Estimated by a model fitted to DFT

Task: estimate the estimated HSE06 result for a complex of B on the Hf site and a Ti_Hf substitution in polar orthorhombic HfO2.
Answer: reaction energy gain for B_Hf(-3) + Ti_Hf(-2) → B_Hf–Ti_Hf(-5) -0.42 eV